Within ML-r²SCAN with HSE06 band edges, GaSb(110) contacted by Pd2Ge (remark: this method failed a lab check) is found to have an electron barrier of 0.4 eV.
Within ML-DFT (r2SCAN), O-terminated diamond(001) contacted by RuO2 is found to have an interface energy of -1.9 J/m².
The (301) surface of Ba4SnAsPt3Rh6 (I4/mmm) was studied in ML-RPBE, where its adsorption energy of O by RPBE equals -0.3 eV.
Cd2SeTe(001) contacted by IrSn2 was studied in ML-r²SCAN with HSE06 band edges (remark: this method failed a lab check), where its electron barrier equals 0.1 eV.
Within ML-r²SCAN+U, Na2VCrMoF14 (Pma2) is found to have a hole mass of 22 m_e.
IrCu4AsSb4 (R3m) was studied in ML-HSE06+D3, where its predicted band gap equals 0.0 eV.
The (210) surface of BaLaVMoO6 (F-43m) was studied in ML-DFT (r2SCAN), where its ionization potential equals 3.0 eV.
Within ML-DFT (r2SCAN), the (105) surface of Li6Ba8Mg2NF23 (I4/mmm) is found to have an ionization potential of 3.0 eV.
Within ML-DFT (r2SCAN), the (010) surface of SrSe3 (Pc) is found to have a surface energy of 0.3 J/m².
Within ML-r²SCAN+rVV10, a neutral vacancy on the oxygen sublattice (V(O)) in NiP3O9 (P-1) (O-rich) is found to have a defect formation energy of 1.6 eV.
Within ML-DFT (r2SCAN), Ca5Rh19P12 (P-62m) is found to have a predicted band gap of 0.0 eV.
Within ML-r²SCAN with HSE06's shift, melt-quenched amorphous (SiO2)0.936(Y2O3)0.064 (remark: a learned potential made the glass; this method failed a lab check) is found to have a predicted Tauc gap of 6.8 eV.
The (110) surface of V2IrC2 (Pnnm) was studied in ML-DFT (r2SCAN), where its surface energy equals 2.4 J/m².
Within ML-DFT (r2SCAN), VAuSn3 (R3m) is found to have an energy of formation of 0.0 eV per atom.
Within an ML model of a dielectric-dependent hybrid with spin–orbit coupling, the junction between CaHfO3 and LaGa0.25Sc0.75O3 on a (001) LSAT substrate (remark: this method failed a lab check) is found to have an electron barrier from the first layer into the second of 0.2 eV.
Within ML-DFT-LDA, YNiBPd4 (C2/m) is found to have a shear modulus of 57 GPa.
Within ML-r²SCAN with HSE06 band edges, antisite oxygen on the tellurium sublattice (O(Te)) in gadolinium oxytelluride (I4/mmm) (remark: further charges may be stable) is found to have a transition level above valence band (0/-1) of 2.0 eV.
Within ML-r²SCAN, quasi-harmonic to first order, MgCu6Zn5 (P-3m1) is found to have a mean linear thermal expansion at 300 K by r2SCAN of 20 10⁻⁶/K.
The (310) face of Ba7Nb8O24 (Pm-3m) was studied in ML-DFT (r2SCAN), where its surface energy equals 1.4 J/m².
BaLuIO6 (P312) was studied in ML-hybrid DFT (HSE06), where its electronic permittivity equals 3.1.
Within ML-DFT (r2SCAN), Ce3MnAl3Sn2 (P-62m) is found to have a plasma frequency of 1.4 eV.
Within ML-DFT (r2SCAN), La7Rh2Au2 (Imm2) is found to have a plasma frequency of 1.9 eV.
Within ML-r²SCAN+D3, melt-quenched amorphous Ga11Ge10As40Se32S7 (remark: a learned potential made the glass) is found to have a predicted gap without tail states of 1.5 eV.
Within ML-r²SCAN with HSE06's shift, amorphous Cr52Hf48 oxide (remark: a learned potential made the glass; this method failed a lab check) is found to have a predicted Tauc gap of 3.8 eV.